Estimated by a model fitted to DFT

Compound, Space group, Case, Functional, Remark, Result
wurtzite zinc(II) oxide, P6_3mc, defect pair of Al incorporated on the Zn sublattice and S incorporated on the O sublattice, ML-estimated HSE06 hybrid DFT, -, complex binding energy for Al_Zn^+1 + S_O^0 ⇌ (Al_Zn-S_O)^+1 (positive if bound) -0.33 eV
diamond cubic silicon, Fd-3m, defect pair of Pd at a substitutional site and Se at a substitutional site, ML-predicted HSE06 hybrid DFT, shallow levels aren't counted, ε(+2/+1) − E_v 0.26 eV
cassiterite (stannic oxide), -, defect pair of Lu incorporated on the Sn sublattice and Lu incorporated on the Sn sublattice, surrogate HSE06 hybrid DFT, -, complex binding energy for Lu_Sn^-1 + Lu_Sn^0 ⇌ (Lu_Sn-Lu_Sn)^-1 (positive if bound) 0.46 eV
alpha-quartz SiO2, P3221, Y on Si's site next to interstitial Li, surrogate HSE06 hybrid DFT, -, complex binding energy for Fermi level in the middle of the gap (positive if bound) 1.51 eV
HfO2, Pca21, Sn on Hf's site next to interstitial H, estimated HSE06 hybrid DFT, shallow levels aren't counted, ε(+1/-1) − E_v 3.92 eV
monoclinic gallium(III) oxide, -, defect pair of Re incorporated on the Ga sublattice and a vanadium interstitial, ML-predicted HSE06 hybrid DFT, -, complex binding energy for neutral defects (positive if bound) 0.89 eV
anatase TiO2, I41/amd, Zn on Ti's site next to interstitial Li, ML-estimated HSE06 hybrid DFT, shallow levels aren't counted, E_c − ε(+1/-1) 2.58 eV
corundum (aluminum oxide), -, defect pair of Be incorporated on the Al sublattice and P incorporated on the Al sublattice, estimated HSE06 hybrid DFT, -, complex binding energy for Be_Al^-1 + P_Al^-2 ⇌ (Be_Al-P_Al)^-3 (positive if bound) -0.36 eV
zinc-blende GaAs, F-43m, Ti on Ga's site next to a vacancy of Ga, estimated HSE06 hybrid DFT, shallow levels aren't counted, ε(-2/-3) − E_v 1.33 eV
cubic Sc2O3, Ia-3, B on Sc's site next to a vacancy of Sc, estimated HSE06 hybrid DFT, -, complex binding energy for Fermi level at the conduction band minimum (positive if bound) -0.04 eV
HZO (HfZrO4), Pc, "defect pair of a vacant O site and a Li interstitial, an ordered alloy", ML-estimated HSE06 hybrid DFT, shallow levels aren't counted, E_c − ε(+1/0) 0.84 eV
zinc-blende GaP, F-43m, C on Ga's site next to interstitial Ni, ML-estimated HSE06 hybrid DFT, -, complex binding energy for Fermi level at the valence band maximum (positive if bound) -0.02 eV